Crystal, Space group, System, Theory, Remark, Result
FrTlTe2, I4/mcm, -, ML-r2SCAN+rVV10, -, formation energy -0.68 eV/atom
iridium(III) sulfide, Pbcn, "substitutional cobalt on the iridium site, growth conditions giving the lowest defect formation energy", ML-r2SCAN with HSE06 band edges, further charges may be stable, formation energy with Fermi level in mid gap 0.42 eV
Sr4Si10P2H15Rh3O3, Pmm2, -, ML-r2SCAN+rVV10, -, hole mass 0.73 m_e
ordered MgSi0.5Ge0.5As2, Pna21, -, ML-r2SCAN, -, shear modulus 29.5 GPa